Estimates, from a fitted model

Table. ML-estimated average volume per atom [Å³ per atom].
Cr4AgGaTe8 = 26.4
In1 Rh1 Zr1 = 18.76
H6 N4 S4 Tc1 = 13.24
Ga1 O7 Si2 Yb1 = 11.64
Ag2GeP4WO16 = 13.10
Hf5 K4 O12 = 14.47
Ca1 F12 Sb2 = 14.76
DyZn0.3Mn0.7O3 = 11.41
cubic La0.28Ca0.72B6 (Pm-3m) = 10.11
B2InNa3S6 = 21.4
B2 Mg1 O7 Te1 = 10.14
F1 In1 Ni2 = 13.23
Cu5 Y3 = 19.02
Co1 Ge1 Ta1 = 14.20
Fe13 Y1 = 13.12
triclinic K2 P3 (P-1) = 28.3
Na1 O5 Se1 Y1 = 13.60
O4 Sc2 V1 = 11.45
Ag2MgSi3S8 = 20.9
As1 Ca1 Mg5 Sb4 Tb1 = 27.2
CuF3NCl = 15.64
Cs2 Fe1 Hf6 K1 N6 = 17.74
MnN4H6C6O2 = 11.17
Ag1 Li7 O16 W4 = 11.46